A fitted model's guesses for known or invented materials

We ran ML-RPBE on the (0001) surface of Ba2Cd4Mn6I3 [P-6m2] and found that its E$_{ad}$ of S using RPBE is -1.1 eV.
When the (10-10) surface of InTa3O2 [P63/mmc] is calculated with ML-RPBE, the E$_{ad}$ of Cl using RPBE is -1.8 eV.
When the ZnScNb$_2$N$_5$ (110) surface [P4/mmm] is calculated with ML-RPBE, the E$_{ad}$ of H using RPBE is -0.6 eV.
We ran ML-RPBE on the Ta$_2$WH$_2$ (210) surface [P4/mbm] and found that its E$_{ad}$ of N using RPBE is -2.0 eV.